Machine-learning estimates, not calculations

ML-predicted r2SCAN run on TiSi2, mobile interstitial O, C54 finished: kinetic barrier to long-range diffusion = 0.96 eV
ML-estimated r2SCAN run on GaP (F-43m), vacancy-mediated C diffusion, zinc-blende, on P's site, paired with a vacancy of P, charge -2 finished: kinetic barrier to long-range diffusion = 2.68 eV
ML-predicted r2SCAN run on silicon, +1 state of vacancy-mediated Zr_Si (V_Si partner) finished: diffusion barrier = 2.26 eV
ML-predicted r2SCAN run on SiC (F-43m), Lu interstitial with charge +3, 3C finished: diffusion barrier = 2.8 eV
ML-estimated r2SCAN run on Si3N4 (P63/m), Zn migration by the interstitial mechanism, β-phase, charge 0 finished: long-range migration barrier = 0.13 eV
ML-r2SCAN run on GaAs, Fe interstitial [0], zinc-blende finished: migration barrier = 0.52 eV
ML-predicted r2SCAN run on Co (P63/mmc), lanthanum hopping via vacancies, hcp, on Co's site, paired with a vacancy of Co finished: long-range migration barrier = 1.45 eV
ML-r2SCAN run on fluorite CaF2, La atom at an interstitial site with charge +3 finished: migration barrier = 3.05 eV
ML-estimated r2SCAN run on HfO2 (P21/c), migration of interstitial Cr, monoclinic, charge +2 finished: kinetic barrier to long-range diffusion = 2.88 eV
surrogate r2SCAN run on InGaZnO4, +2 state of Si atom at an interstitial site, ordered crystalline finished: migration barrier = 1.25 eV
ML-estimated r2SCAN run on Al2O3 (C2/m), Ta migration by the interstitial mechanism, θ-phase, charge +2 finished: long-range migration barrier = 1.48 eV
ML-estimated r2SCAN run on Y2O3 (Ia-3), interstitial sulfur diffusion, bixbyite, charge +2 finished: rate-limiting migration barrier = 1.56 eV
ML-r2SCAN run on bcc Ta, B substituting Ta and migrating via a Ta vacancy finished: migration energy = 1.32 eV
estimated r2SCAN run on orthorhombic Si2N2O, B(i), q = 0 finished: diffusion barrier = 1.85 eV
ML-predicted HSE06 run on ZnTe (F-43m), migration of interstitial Sb, zinc-blende, charge +1 finished: rate-limiting migration barrier = 0.62 eV
ML-predicted r2SCAN run on GaSb (F-43m), interstitial Be atoms [0], zinc-blende finished: activation energy for migration = 0.68 eV
ML-predicted r2SCAN run on TiO2, interstitially diffusing Pd [0], rutile finished: diffusion barrier = 0.8 eV
ML-predicted r2SCAN run on Ge (Fd-3m), Ti atom at an interstitial site in the 0 charge state, diamond-cubic finished: migration energy = 1.25 eV
ML-estimated r2SCAN run on HfSiO4 (I41/amd), interstitial B with charge +1, zircon-type finished: energy barrier for diffusion (excluding formation) = 1.33 eV
ML-HSE06 run on orthorhombic YF3, interstitially diffusing Ta, q = +1 finished: energy barrier for diffusion (excluding formation) = 1.42 eV
ML-estimated r2SCAN run on CoSi2, Ni substituting Co and migrating via a Co vacancy, fluorite-type finished: long-range migration barrier = 2.56 eV
estimated r2SCAN run on WSe2 (P63/mmc), Cu migration by the interstitial mechanism, bulk 2H, charge +2 finished: migration barrier = 0.74 eV
ML-estimated r2SCAN run on GeO2 (P3121), B migration by the interstitial mechanism, α-quartz, charge +3 finished: migration barrier = 0.83 eV
surrogate HSE06 run on C (Fd-3m), Sb interstitial [-1], diamond-cubic finished: migration barrier = 5.51 eV